Estimates, from a fitted model

For each compound: ML-estimated highest phonon frequency [cm^-1]; ML-estimated atomic volume Ω [Å³ per atom]; ML-estimated shear modulus [GPa]; ML-estimated Young's modulus [GPa]
Na₃DyPAlAs₂, 371, 23.4, 25.1, 61
Co₀.₈₁Ni₀.₁₉Se, 281, 16.44, 33.7, 89
BiTbO₃, 610, 15.25, 44.4, 113
Rb2Na4Mg0.1Co1.9O5, 638, 16.50, 17.3, 45.4
Rb2LiSc0.99Fe0.01F6, 504, 14.84, 25.8, 63
Mg₂As₀.₀₈P₁.₉₂O₇, 1219, 10.83, 65, 167
Bi₂GeS₄, 314, 24.2, 21.5, 52
ErSrH₂O₃F, 2518, 11.66, 38.1, 96
Li2SeS3, 441, 19.19, 17.0, 42.4
Ti₂H₂O₃ (R-3, No. 148), 1560, 8.85, 63, 159
WFeVO₇, 1012, 14.24, 31.5, 84
CuScC₂, 1314, 11.35, 71, 178
InScCa₂O₅, 710, 13.71, 56, 146
FePS4, 601, 20.8, 18.4, 46.8
Ge0.8Sn0.2O2, 886, 9.99, 120, 306
NiSe₀.₁₂S₁.₈₈, 458, 15.64, 55, 136
BaCaFe₃.₉B₀.₁O₈, 858, 13.88, 39.1, 103
Sr3Bi(BO3)3, 1284, 13.23, 37.0, 92
Ba2EuB5BrO10, 1456, 13.96, 33.6, 84
CdZrO₃, 653, 12.91, 62, 168
Y2.76Nd0.24Fe5O12, 736, 11.90, 72, 187
Co₉Nb₆RbIO₂₇, 847, 12.16, 49.6, 132
Ba5Co2Sn2As4S21, 440, 25.6, 15.8, 40.5
CuBa₂SeO₆, 814, 14.47, 35.0, 92
NiHO₂, 1733, 8.21, 51, 128
HgC2N1.94S0.06, 2349, 20.3, 5.2, 13.3
KZnAs3O8, 944, 15.00, 20.9, 54
Ge₂MgSeO₆ (Fm-3m, No. 225), 904, 12.82, 44.0, 113
YCsS₂, 281, 28.8, 27.7, 69
IMnO₂, 641, 17.83, 21.0, 54
N₂₆H₂₃O₂, 3266, 9.01, 5.6, 14.0
Ge₀.₁₈Mg₂.₈₂Ru₂, 371, 16.49, 49.8, 131